Properties predicted by machine learning for possibly hypothetical materials (not first-principles results)

Compound, Space group, System, Theory, Remark, Result
FeY6La2Sb3O21, "Cmcm, #63", -, ML-r2SCAN, -, total (electronic + ionic) dielectric constant 20.4
YAgTl2Cl6, "P21/c, #14", -, ML-r²SCAN+rVV10, -, conduction-band effective mass 0.90 m0
Ba8Gd8Ag7Te24Au, "P-31m, #162", -, ML-r²SCAN+rVV10, -, predicted band gap 0.91 eV
CaMg2SrSe4, "Cmcm, #63", -, ML-r2SCAN, -, conduction-band effective mass 0.50 m0
ScMnSrP2, "I-4m2, #119", -, ML-r2SCAN, -, formation energy from the elements -1.16 eV/atom
LiIn2PSe2, I-4m2, (116) surface, ML-r2SCAN, -, surface energy σ 0.56 J/m2
ZnCu2SiTeS3, "Cm, #8", "point defect Br_Te, under the most favorable growth conditions for the defect", ML-r²SCAN with HSE06 band edges, further charges may be stable, formation energy (EF = Eg/2) 0.92 eV
pentatitanium trisilicide (Ti5Si3), "I4/mcm, #140", (001) face, "ML-BEEF-vdW, on RPBE's structures", -, BEEF-vdW nitrogen adsorption energy E_ads -2.86 eV
tin tungstate (SnWO4), "Pbcn, #60", point defect N_O, ML-r²SCAN with HSE06 band edges, further charges may be stable, charge-state transition level (+1/0) referenced to the VBM 0.58 eV
FeZn14Al21Mn3Sr7, "P-3m1, #164", -, ML-r2SCAN, -, formation energy from the elements -0.23 eV/atom
Ca3Al2N4, Pnnm, -, ML-HSE06, -, predicted band gap 3.30 eV
SbZr23O48, "Cm, #8", -, ML-r2SCAN, -, predicted band gap 1.51 eV